Learned estimates of DFT results for possibly hypothetical materials (not simulated directly):

Formula; Symmetry; Case; Theory; Remark; Result
orthorhombic Nb6LaCa5; Fmm2; -; ML-r2SCAN meta-GGA; -; estimated E_gap 0.0 eV
monoclinic GaFe2K3O6; P21; K_i defect, at the chemical potential limit most favorable to the defect; ML-r²SCAN with HSE06 band edges; further charges may be stable; ΔH_f (E_F = E_VBM + E_g/2) 0.6 eV
amorphous Si0.87La0.07Mg0.06O1.905; -; -; ML-r²SCAN+rVV10; a learned potential made the glass; density ρ 2.6 g/cc
La4Pt2ThS8; C2; -; ML-G0W0 with spin-orbit coupling; -; estimated E_gap 1.9 eV
Cu2InAlSe4; I-42m; -; ML-r2SCAN meta-GGA; -; electronic contribution to the dielectric constant 9
ErSb/H-terminated diamond(110); -; -; ML-r²SCAN with HSE06 band edges; "this method failed a lab check; 4f levels left out"; Schottky barrier Φ_n 4.4 eV
rhombohedral Bi3AsS6; R3m; -; ML-r²SCAN+rVV10; -; modulus of rigidity (G) 19 GPa
Sc2Se3(001) on HfSiO4(100); -; -; ML-r²SCAN+rVV10 with HSE06 band edges; -; VBM of Sc2Se3 relative to HfSiO4 3.9 eV
tetragonal CuScSbP; P4/nmm; (001) slab; ML-DFT (PBEsol); -; work function φ 5.1 eV
cubic BaRb6Cl8; Fm-3m; (110) slab; ML-r2SCAN meta-GGA; -; E_surf 0.2 J/m²
tetragonal Ga4GeAs2Se; I-4; temperature: 300; ML-r²SCAN+rVV10; -; isotope-pure κ_ph at room temperature, averaged over directions (BTE, r2SCAN) 15 W/(m K)
cubic vanadium (V); Im-3m; dilute Mn solute; ML-r2SCAN meta-GGA; -; solution enthalpy referenced to the pure solute element -0.3 eV